Learned estimates of DFT results for possibly hypothetical materials

| formula | space group | case | theory | remark | result |
|---|---|---|---|---|---|
| film of Y0.8Sm0.2O1.5 on 1L-WS2 | - | - | ML-r²SCAN with hybrid band edges | a learned potential made the glass; this method failed a lab check; 4f levels left out | CBO (Y0.8Sm0.2O1.5 relative to WS2) 3.08 eV |
| Sr0.5Pb0.5TiO3/LaGa0.5Sc0.5O3 on K0.5Na0.5TaO3(001) | - | - | an ML model of a dielectric-dependent hybrid + SOC | this method failed a lab check | Ev(Sr0.5Pb0.5TiO3) - Ev(LaGa0.5Sc0.5O3) 1.07 eV |
| β-Al1.25In0.25Ga0.5O3/β-Al0.75Ga1.25O3 on β-Al0.25Ga1.75O3(010) | - | - | an ML model of a dielectric-dependent hybrid + SOC | this method failed a lab check | Ev(β-Al1.25In0.25Ga0.5O3) - Ev(β-Al0.75Ga1.25O3) -0.17 eV |
| ScFe4Ge2 | #58 | - | ML-PBEsol | - | E_f -0.33 eV atom⁻¹ |
| Na3CrO4 (110) | #216 | from the bulk band edges | ML-HSE06 | - | E_vac − E_VBM 4.43 eV |
| a-Hf0.52Nb0.27Ba0.21Ox | - | - | ML-r²SCAN+rVV10 | a learned potential made the glass | elastic modulus (E) 89 GPa |
| Fm-3m TiC(100) on Cmcm Ta3N5(001) | - | - | ML-r²SCAN+rVV10 | this method failed a lab check | work of separation W_sep 1.83 J m-2 |
| body-centered cubic Ti | - | dilute Mg dopant | ML-r2SCAN | - | solution energy relative to the elemental solute 0.58 eV |
| 1L-SnSe2 supported on Tl (10-10) | - | - | ML-r²SCAN+rVV10 | - | unrelaxed interfacial cleavage energy 0.69 J m-2 |
| La3Y13O24 | #5 | Y-site Co (CoY), growth conditions most conducive to defect formation | ML-r²SCAN with HSE06 band edges | further charges may be stable | formation energy (EF = Eg/2) 1.72 eV |
| a-Zn0.69In0.14Sn0.12Ga0.05Ox | - | - | ML-r²SCAN+rVV10 | a learned potential made the glass | energy of formation from the elements -1.64 eV atom⁻¹ |
| a-SiO2/niobium oxide/a-HfO2 heterostructure | - | - | ML-r2SCAN | a learned potential made the glass; this method failed a lab check; the HfO2 is largely crystalline | threshold voltage shift -0.238 V |